Estimated by a model fitted to DFT

Q: What does estimated r²SCAN+rVV10 give for SrHg(111) (Pm$\bar{3}$m) on La$_{2}$Pd$_{2}$O$_{5}$(110) (P4$_{2}$/m) (remark: this method failed a lab check: work of separation)?
A: The interfacial work of separation is 1.8 J/m^2.

Q: What does estimated r²SCAN+rVV10 give for VRh$_{3}$(100) (Pm$\bar{3}$m) on Cu$_{2}$ZnGeTe$_{4}$(001) (I$\bar{4}$) (remark: this method failed a lab check: work of separation)?
A: The interfacial work of separation is 3.21 J/m^2.

Task: estimate the estimated r²SCAN+rVV10 result for P6/mmm BaAg5(0001) on R-3m Sb(0001).
Answer: interfacial work of separation 0.92 J/m^2

Task: estimate the estimated r²SCAN+rVV10 result for Au(001) on ThO2(110) (fluorite structure) (remark: this method failed a lab check: a work of adhesion's change between two substrates).
Answer: interfacial work of separation 1 J/m^2

Task: estimate the estimated r²SCAN+rVV10 result for BaAg$_{2}$(121) (Imma) on Sc$_{2}$S$_{3}$(001) (Fddd) (remark: this method failed a lab check: work of separation).
Answer: interfacial work of separation 0.98 J/m^2

Q: What does estimated r²SCAN+rVV10 give for WB(001) (I4$_{1}$/amd) on SrAgP(10$\bar{1}$2) (P6$_{3}$/mmc) (remark: this method failed a lab check: work of separation)?
A: The interfacial work of separation is 1.95 J/m^2.

Q: What does estimated r²SCAN+rVV10 give for Mo$_{3}$Al$_{2}$C(100) (P4$_{1}$32) on LiZn(100) (Fd$\bar{3}$m)?
A: The interfacial work of separation is 3.1 J/m^2.

Task: estimate the estimated r²SCAN+rVV10 result for Cmcm NbB(010) on Pnma IrGe(001).
Answer: interfacial work of separation 3.98 J/m^2

Q: What does estimated r²SCAN+rVV10 give for the interface between Nb(110) and LaGaO$_{3}$(010) (remark: this method failed a lab check: a work of adhesion's change between two substrates)?
A: The interfacial work of separation is 3.42 J/m^2.

Task: estimate the estimated r²SCAN+rVV10 result for Mo$_{3}$B$_{2}$(201) (P4/mbm) on NiB(010) (Cmcm).
Answer: interfacial work of separation 3.68 J/m^2

Q: What does estimated r²SCAN+rVV10 give for P63/mmc PtSb(10-10) on Im-3m Cr(110)?
A: The interfacial work of separation is 3.02 J/m^2.

Task: estimate the estimated r²SCAN+rVV10 result for Si(100) (Fd$\bar{3}$m) on CaHI(001) (P4/nmm).
Answer: interfacial work of separation 0.28 J/m^2

Task: estimate the estimated r²SCAN+rVV10 result for P-6m2 MoC(10-10) on Fm-3m DyH2(110).
Answer: interfacial work of separation 2.51 J/m^2

Q: What does estimated r²SCAN+rVV10 give for TiAlN$_{2}$(001) (P4/mmm) [rock salt (100)] on ZrS(001) (P4/nmm)?
A: The interfacial work of separation is 1.22 J/m^2.

Task: estimate the estimated r²SCAN+rVV10 result for HfW$_{2}$(110) (Fd$\bar{3}$m) on Ta$_{2}$C(0001) (P$\bar{3}$m1).
Answer: interfacial work of separation 5.04 J/m^2

Task: estimate the estimated r²SCAN+rVV10 result for Zr(10$\bar{1}$1) (P6$_{3}$/mmc) on PtAs$_{2}$(110) (Pa$\bar{3}$) (remark: this method failed a lab check: work of separation).
Answer: interfacial work of separation 3.85 J/m^2

Q: What does estimated r²SCAN+rVV10 give for Pnma TiSi(110) on Pca21 ZrO2(100) (remark: this method failed a lab check: work of separation)?
A: The interfacial work of separation is 1.4 J/m^2.

Task: estimate the estimated r²SCAN+rVV10 result for Fm-3m ZrC(100) on Fm-3m NaI(100) (remark: this method failed a lab check: work of separation).
Answer: interfacial work of separation 0.39 J/m^2

Task: estimate the estimated r²SCAN+rVV10 result for PrMg(100) (Pm$\bar{3}$m) on SbI$_{3}$(0001) (R$\bar{3}$) (remark: this method failed a lab check: work of separation).
Answer: interfacial work of separation 1.85 J/m^2

Q: What does estimated r²SCAN+rVV10 give for Ag(110) (Fm$\bar{3}$m) on BaAgSb(0001) (P6$_{3}$/mmc) (remark: this method failed a lab check: work of separation)?
A: The interfacial work of separation is 1.13 J/m^2.

Task: estimate the estimated r²SCAN+rVV10 result for PbBrF(001) (P4/nmm) on ZnTe(100) (F$\bar{4}$3m).
Answer: interfacial work of separation 0.45 J/m^2

Q: What does estimated r²SCAN+rVV10 give for PrPt$_{2}$(100) (Fd$\bar{3}$m) on Rb$_{2}$Se$_{3}$(010) (Cmc2$_{1}$) (remark: this method failed a lab check: work of separation)?
A: The interfacial work of separation is 1.73 J/m^2.

Q: What does estimated r²SCAN+rVV10 give for P63/m Sr3GaN3(0001) on R-3m TlSbTe2(0001)?
A: The interfacial work of separation is 0.44 J/m^2.

Task: estimate the estimated r²SCAN+rVV10 result for P6/mmm TiB2(0001) on Fm-3m HoTe(100).
Answer: interfacial work of separation 2.62 J/m^2